Machine-learning estimates, not calculations

Q: What does ML-predicted HSE06 give for a pair made of substitutional iron on the magnesium site and a beryllium interstitial defect in MgO?
A: The binding energy (positive if they attract) (Fe_Mg(0) + Be_i(0) → Fe_Mg–Be_i(0)) is 1.26 eV.

Q: What does ML-predicted HSE06 give for a pair made of substitutional zinc and an iron interstitial defect in Si?
A: The binding energy (positive if they attract) (Zn_Si(-1) + Fe_i(+1) → Zn_Si–Fe_i(0)) is 1.3 eV.

Task: estimate the ML-HSE06 result for a pair made of substitutional barium on the hafnium site and substitutional phosphorus on the hafnium site in baddeleyite-type HfO₂.
Answer: binding energy (positive if they attract) (Ba_Hf(+1) + P_Hf(+1) → Ba_Hf–P_Hf(+2)) 1.38 eV

Task: estimate the ML-HSE06 result for a pair made of substitutional boron on the copper site and a potassium interstitial defect in cuprite Cu₂O.
Answer: binding energy (positive if they attract) (B_Cu(0) + K_i(+1) → B_Cu–K_i(+1)) 0.34 eV

Task: estimate the estimated HSE06 result for a pair made of substitutional iron on the aluminum site and substitutional lanthanum on the aluminum site in α-Al₂O₃ (space group R-3c, rhombohedral).
Answer: binding energy (positive if they attract) (between neutral defects) 0.31 eV

Q: What does estimated HSE06 give for a pair made of substitutional calcium on the carbon site and a cobalt interstitial defect in 4H-SiC?
A: The binding energy (positive if they attract) (Ca_C(+2) + Co_i(+1) → Ca_C–Co_i(+3)) is 0.33 eV.

Q: What does surrogate HSE06 give for a pair made of substitutional yttrium on the silicon site and substitutional yttrium on the silicon site in alpha-quartz SiO₂?
A: The binding energy (positive if they attract) (Y_Si(0) + Y_Si(0) → Y_Si–Y_Si(0)) is 1.27 eV.

Q: What does ML-predicted HSE06 give for a pair made of substitutional hafnium on the tungsten site and substitutional tantalum on the tungsten site in tungstenite (WS₂) (space group P6₃/mmc, hexagonal)?
A: The binding energy (positive if they attract) (between neutral defects) is -0.03 eV.

Q: What does estimated HSE06 give for Nb on Ti's site next to interstitial Cr in rutile TiO2 (space group P42/mnm)?
A: The binding energy (positive if they attract) (Fermi level at mid-gap) is 0.04 eV.

Q: What does ML-estimated HSE06 give for a pair made of substitutional silicon on the nitrogen site and a nitrogen vacancy in GaN?
A: The binding energy (positive if they attract) (Si_N(+1) + v_N(+1) → Si_N–v_N(+2)) is 0.47 eV.

Task: estimate the estimated HSE06 result for a pair made of substitutional arsenic on the oxygen site and substitutional selenium on the oxygen site in A-type La₂O₃.
Answer: binding energy (positive if they attract) (As_O(+5) + Se_O(+3) → As_O–Se_O(+8)) -0.21 eV

Q: What does surrogate HSE06 give for a pair made of substitutional strontium on the hafnium site and a manganese interstitial defect in ZrHfO₄ (space group Pc, monoclinic) (ordered alloy phase)?
A: The binding energy (positive if they attract) (Sr_Hf(-1) + Mn_i(+4) → Sr_Hf–Mn_i(+3)) is 1.98 eV.

Task: estimate the ML-predicted HSE06 result for Ca on Ga's site next to Mo on Ga's site in beta-Ga2O3 (space group C2/m).
Answer: binding energy (positive if they attract) (Fermi level at the host's own trapped hole's level) 0.57 eV

Task: estimate the estimated HSE06 result for a pair made of substitutional nitrogen and a sodium interstitial defect in Ge.
Answer: binding energy (positive if they attract) (Fermi level at the conduction band's bottom) 0.91 eV

Task: estimate the estimated HSE06 result for a pair made of substitutional calcium on the aluminum site and substitutional selenium on the nitrogen site in AlN.
Answer: binding energy (positive if they attract) (Ca_Al(+1) + Se_N(+3) → Ca_Al–Se_N(+4)) 1.7 eV

Task: estimate the ML-HSE06 result for Lu on Zr's site next to Y on Zr's site in monoclinic ZrO2 (space group P21/c).
Answer: binding energy (positive if they attract) (Lu_Zr(0) + Y_Zr(0) → Lu_Zr–Y_Zr(0)) 1.03 eV

Task: estimate the estimated HSE06 result for a pair made of substitutional aluminum on the cadmium site and substitutional calcium on the cadmium site in CdTe.
Answer: binding energy (positive if they attract) (Al_Cd(+1) + Ca_Cd(0) → Al_Cd–Ca_Cd(+1)) 0.08 eV

Task: estimate the ML-estimated HSE06 result for a pair made of substitutional silver on the boron site and substitutional calcium on the boron site in hexagonal BN.
Answer: binding energy (positive if they attract) (Ag_B(-1) + Ca_B(0) → Ag_B–Ca_B(-1)) 1.75 eV

Task: estimate the ML-HSE06 result for a pair made of substitutional gallium on the titanium site and a nickel interstitial defect in tetragonal TiSrO₃.
Answer: binding energy (positive if they attract) (Fermi level at mid-gap) 0.29 eV

Task: estimate the ML-predicted HSE06 result for a pair made of substitutional boron on the molybdenum site and substitutional zirconium on the molybdenum site in 2H-MoS₂ (space group P6₃/mmc, hexagonal).
Answer: binding energy (positive if they attract) (Fermi level at the valence band's top) 0.9 eV

Task: estimate the ML-predicted HSE06 result for As on Se's site next to Nb on W's site in 2H-WSe2 (space group P63/mmc).
Answer: binding energy (positive if they attract) (As_Se(0) + Nb_W(-1) → As_Se–Nb_W(-1)) -0.11 eV

Q: What does ML-predicted HSE06 give for interstitial Li next to interstitial Ni in bixbyite In2O3 (space group Ia-3)?
A: The binding energy (positive if they attract) (Fermi level at the conduction band's bottom) is 0.16 eV.

Task: estimate the estimated HSE06 result for a pair made of substitutional germanium and substitutional titanium in cubic diamond (C).
Answer: binding energy (positive if they attract) (Fermi level at the valence band's top) 0.01 eV

Q: What does ML-HSE06 give for Sn on Ge's site next to a vacancy of Si in zinc-blende SiGe (space group F-43m) (an ordered alloy)?
A: The binding energy (positive if they attract) (Sn_Ge(0) + v_Si(0) → Sn_Ge–v_Si(0)) is 0.78 eV.

Q: What does surrogate HSE06 give for a pair made of substitutional niobium on the gallium site and a potassium interstitial defect in GaAs?
A: The binding energy (positive if they attract) (between neutral defects) is 0.23 eV.

Task: estimate the surrogate HSE06 result for a pair made of an oxygen vacancy and an iron interstitial defect in bixbyite Y₂O₃.
Answer: binding energy (positive if they attract) (Fermi level at mid-gap) 0.08 eV

Q: What does ML-estimated HSE06 give for a pair made of substitutional calcium on the tin site and a lithium interstitial defect in cassiterite (SnO₂)?
A: The binding energy (positive if they attract) (Fermi level at mid-gap) is 1.24 eV.

Q: What does ML-estimated HSE06 give for a pair made of substitutional fluorine on the tellurium site and a carbon interstitial defect in ZnTe?
A: The binding energy (positive if they attract) (F_Te(-1) + C_i(-2) → F_Te–C_i(-3)) is 0.77 eV.